Predictions of a model fitted to DFT (not calculations).

Q: What does ML-r²SCAN give for a neutral Zr vacancy (V_Zr) in ordered Ti0.125Zr0.875O2 [R32, no. 155] (Zr-rich chemical potentials)?
A: The defect formation energy is 14.85 eV.

Task: estimate the ML-r²SCAN result for a neutral Mg vacancy (V_Mg) in MgNi3Ge2 [P6mm, no. 183] (Mg-rich chemical potentials).
Answer: defect formation energy 1.57 eV

Q: What does ML-r²SCAN give for a neutral Y vacancy (V_Y) in Sr3Y2P4 [Pmc2_1, no. 26] (Y-rich chemical potentials)?
A: The defect formation energy is 5.51 eV.

Q: What does ML-r²SCAN give for a neutral S vacancy (V_S) in KLu2CuS4 [Cmcm, no. 63] (S-rich chemical potentials)?
A: The defect formation energy is 3.99 eV.

Task: estimate the ML-r²SCAN result for a neutral Al vacancy (Vac_Al) in Al19V6Cu2Ni10 [P6_3/mmc, no. 194] (Al-rich chemical potentials).
Answer: defect formation energy 1.93 eV

Task: estimate the ML-r²SCAN result for a neutral O vacancy (V_O) in GdMn6Ge4Pd2O23 [P4/mmm, no. 123] (O-rich chemical potentials).
Answer: defect formation energy 2.46 eV

Task: estimate the ML-r²SCAN result for a neutral Mo vacancy (V_Mo) in Mo4SrO [C2/c, no. 15] (Mo-rich chemical potentials).
Answer: defect formation energy 1.75 eV

Q: What does ML-r2SCAN+rVV10 give for a neutral Se vacancy in KSbSe2 [P-1] (Se-rich)?
A: The defect formation energy is 1.53 eV.